These calculated values have been blurred a little, so none is exact

approximate HSE06 run on 4H-silicon carbide (P63mc, #186), C_{Si}–Ti_{Si} pair finished: (−/0) level relative to the valence band maximum = 2.35 eV
approximate HSE06 run on monoclinic hafnium oxide, S_{O}–Li_{i} pair (remark: some electrons of S_O–Li_i(0) may be the host's own; a level of S_O–Li_i may be missing) finished: (0/+) level relative to the valence band maximum = 5.57 eV